Values estimated by a neural network for known or invented materials (not first-principles results):

At the ML-r2SCAN+rVV10 with HSE06 band edges level, a Sn dopant on a Sb site in AuCa₂Sb (space group Fm3̄m) (remark: further charges may be stable) shows an E(0/−1) - E_VBM of 0.00 eV.
At the ML-r2SCAN+rVV10 with HSE06 band edges level, Bi vacancy in Bi2GeO4 (space group Fd-3m) (remark: further charges may be stable) shows an E(0/−1) - E_VBM of 0.32 eV.
At the ML-HSE06 level, a N dopant on an O site in LuYO₄ (space group Cm) (remark: further charges may be stable) shows an E(0/−1) - E_VBM of 2.67 eV.
According to ML-r2SCAN with HSE06 band edges, an Ag dopant on a Zn site in BeZn₄S₅ (space group I4̄m2) (remark: further charges may be stable) has an E(0/−1) - E_VBM of 0.84 eV.
According to ML-HSE06, a Na dopant on a Ba site in barite (BaSO₄) (remark: further charges may be stable) has an E(0/−1) - E_VBM of 0.61 eV.
At the ML-r2SCAN with HSE06 band edges level, a N dopant on an O site in AlCuO₂ (space group P6₃/mmc) (remark: further charges may be stable) shows an E(0/−1) - E_VBM of 0.87 eV.
According to ML-HSE06, a N dopant on an O site in Pd₂La₂O₅ (space group P4₂/m) (remark: further charges may be stable) has an E(0/−1) - E_VBM of 1.54 eV.
At the ML-r2SCAN+rVV10 with HSE06 band edges level, a Cu vacancy in CdCuLiGeSe₄ (space group I4̄) (remark: further charges may be stable) shows an E(0/−1) - E_VBM of 0.08 eV.
At the ML-r2SCAN with HSE06 band edges level, a Cr dopant on a Si site in orthorhombic FeSi₂ (remark: further charges may be stable) shows an E(0/−1) - E_VBM of 0.89 eV.
At the ML-r2SCAN with HSE06 band edges level, a Be dopant on a B site in Li₃BS₃ (space group Pnma) (remark: further charges may be stable) shows an E(0/−1) - E_VBM of 1.34 eV.
At the ML-r2SCAN with HSE06 band edges level, a Ce dopant on a Hf site in Hf₃SiO₈ (space group I4̄2m) (remark: further charges may be stable) shows an E(0/−1) - E_VBM of 3.78 eV.
According to ML-DD-RSH-CAM, interstitial K in K5(O2)Br3 (space group Pcca) (remark: further charges may be stable) has an E(0/−1) - E_VBM of 5.56 eV.
According to ML-DD-RSH-CAM, a Mg dopant on a Rb site in RbCrS₂O₈ (space group P3̄) (remark: further charges may be stable) has an E(0/−1) - E_VBM of 6.52 eV.
According to ML-DD-RSH-CAM, a N vacancy in C₁₄H₁₉N (space group P1̄) (remark: further charges may be stable) has an E(0/−1) - E_VBM of 5.09 eV.
According to ML-r2SCAN with HSE06 band edges, a S dopant on a P site in ZnBaSrP₂ (space group Cmc2₁) (remark: further charges may be stable) has an E(0/−1) - E_VBM of 1.15 eV.
According to ML-DD-RSH-CAM, a C dopant on a Bi site in BiZnSr₂Sb (space group Cmc2₁) (remark: further charges may be stable) has an E(0/−1) - E_VBM of 0.09 eV.
At the ML-r2SCAN+rVV10 with HSE06 band edges level, a Te dopant on an As site in In₄HgAs₄Se (space group R3m) (remark: further charges may be stable) shows an E(0/−1) - E_VBM of 0.79 eV.
According to ML-r2SCAN with HSE06 band edges, the O self-interstitial in Pb₂La₂O₅ (space group P4₂/m) (remark: further charges may be stable) has an E(0/−1) - E_VBM of 1.32 eV.
According to ML-r2SCAN+rVV10 with HSE06 band edges, Sb on S's site in Cu2WS4 (space group I-42m) (remark: further charges may be stable) has an E(0/−1) - E_VBM of 1.38 eV.
According to ML-r2SCAN+rVV10 with HSE06 band edges, a Se-on-In antisite in In₅ZrY₃Se₁₂ (space group Cm) (remark: further charges may be stable) has an E(0/−1) - E_VBM of 0.24 eV.
According to ML-HSE06, Cr on Ga's site in InGaP2 (space group P-4m2) (remark: further charges may be stable) has an E(0/−1) - E_VBM of 0.78 eV.
According to ML-r2SCAN with HSE06 band edges, a Ti dopant on a Ta site in M-type TaHoO₄ (remark: further charges may be stable; 4f levels left out) has an E(0/−1) - E_VBM of 1.01 eV.
At the ML-r2SCAN+rVV10 with HSE06 band edges level, a Co dopant on a Hf site in SnHfS₃ (space group Pnma) (remark: further charges may be stable) shows an E(0/−1) - E_VBM of 0.30 eV.
According to ML-r2SCAN with HSE06 band edges, a W dopant on a Ta site in Ta₂Bi₂CaO₉ (space group Cmc2₁) (remark: further charges may be stable) has an E(0/−1) - E_VBM of 3.93 eV.